{"compound": "orthorhombic Ge1 O5 Y2", "space_group": "Cmcm", "system": "germanium vacancy (V_Ge), in the growth that favours it most", "method": "ML-r2SCAN with HSE06 band edges", "remark": "further charges may be stable", "formation energy with Fermi level in mid gap [eV]": 4.09}
{"compound": "rhombohedral Bi1 P3 S6", "space_group": "R3m", "system": "phosphorus vacancy (V_P), in the growth that favours it most", "method": "ML-r2SCAN+rVV10 with HSE06 band edges", "remark": "further charges may be stable", "formation energy with Fermi level in mid gap [eV]": 0.36}
{"compound": "orthorhombic Al2 S2 Se2 Zn1", "space_group": "Imma", "system": "lithium at an interstitial site (Li_i)", "method": "an ML model of the study of a defect (r2SCAN, against HSE06's band edges)", "remark": "further charges may be stable", "defect's formation energy in mid-gap, under the growth that favours it [eV]": 0.24}
{"compound": "tetragonal ordered Cd0.5Mg0.5Te", "space_group": "P-4m2", "system": "tellurium on the cadmium site (Te_Cd), in the growth that favours it most", "method": "ML-r2SCAN+rVV10 with HSE06 band edges", "remark": "further charges may be stable", "formation energy with Fermi level in mid gap [eV]": 1.60}
{"compound": "orthorhombic ordered Mg0.5Zn0.5Se", "space_group": "Pna21", "system": "terbium atom occupying a zinc lattice site (Tb_Zn), in the growth that favours it most", "method": "ML-r2SCAN+rVV10 with HSE06 band edges", "remark": "further charges may be stable", "formation energy with Fermi level in mid gap [eV]": 0.87}
{"compound": "orthorhombic Br1 Ho1 Se1", "space_group": "Pmmn", "system": "hydrogen at an interstitial site (H_i)", "method": "an ML model of the study of a defect (r2SCAN+rVV10, against HSE06's band edges)", "remark": "further charges may be stable", "defect's formation energy in mid-gap, under the growth that favours it [eV]": 1.84}
{"compound": "tetragonal Ca3 O7 Th1 Zr1", "space_group": "I-4", "system": "gadolinium atom occupying a calcium lattice site (Gd_Ca)", "method": "an ML model of the study of a defect (r2SCAN, against HSE06's band edges)", "remark": "further charges may be stable", "defect's formation energy in mid-gap, under the growth that favours it [eV]": -1.72}
{"compound": "Ag2In2Te3S", "space_group": "C2", "system": "C on S's site, in the growth that favours it most", "method": "ML-r2SCAN+rVV10 with HSE06 band edges", "remark": "further charges may be stable", "formation energy with Fermi level in mid gap [eV]": 4.02}
{"compound": "rhombohedral ordered Ga0.8Al0.2Sb", "space_group": "R3m", "system": "lithium atom occupying a gallium lattice site (Li_Ga), in the growth that favours it most", "method": "ML-r2SCAN+rVV10 with HSE06 band edges", "remark": "further charges may be stable", "formation energy with Fermi level in mid gap [eV]": 1.07}
{"compound": "cubic Ga1 N1", "space_group": "F-43m", "system": "chromium atom occupying a gallium lattice site (Cr_Ga), in the growth that favours it most", "method": "ML-r2SCAN with HSE06 band edges", "remark": "further charges may be stable", "formation energy with Fermi level in mid gap [eV]": 0.98}
{"compound": "SrSc2(SeO3)4", "space_group": "P-1", "system": "Pt on Sr's site, in the growth that favours it most", "method": "ML-r2SCAN with HSE06 band edges", "remark": "further charges may be stable", "formation energy with Fermi level in mid gap [eV]": 2.07}
{"compound": "cubic Cd1 Te1", "space_group": "F-43m", "system": "nitrogen atom occupying a tellurium lattice site (N_Te), in the growth that favours it most", "method": "ML-r2SCAN+rVV10 with HSE06 band edges", "remark": "further charges may be stable", "formation energy with Fermi level in mid gap [eV]": 2.89}
{"compound": "Fr2NaSb", "space_group": "Fm-3m", "system": "Sb vacancy, in the growth that favours it most", "method": "ML-r2SCAN+rVV10 with HSE06 band edges", "remark": "further charges may be stable", "formation energy with Fermi level in mid gap [eV]": 0.52}
{"compound": "rhombohedral F1 La1 O1", "space_group": "R-3m", "system": "oxygen self-interstitial (O_i), in the growth that favours it most", "method": "ML-r2SCAN with HSE06 band edges", "remark": "further charges may be stable", "formation energy with Fermi level in mid gap [eV]": 0.53}
{"compound": "tetragonal Ag1 Al3 As2 Se2", "space_group": "P-4m2", "system": "carbon atom occupying an arsenic lattice site (C_As), in the growth that favours it most", "method": "ML-r2SCAN with HSE06 band edges", "remark": "further charges may be stable", "formation energy with Fermi level in mid gap [eV]": 1.48}
{"compound": "tetragonal Ga1 N4 P1 Zn2", "space_group": "I-4", "system": "silicon atom occupying a gallium lattice site (Si_Ga)", "method": "an ML model of the study of a defect (r2SCAN, against HSE06's band edges)", "remark": "further charges may be stable", "defect's formation energy in mid-gap, under the growth that favours it [eV]": 0.11}